Surrogate-model predictions

crystal; method; remark; work of separation [J/m²]
MgB2 (10-11)/zinc-blende BN (110) junction; surrogate r2SCAN+rVV10; this method failed a lab check: work of separation; 1.14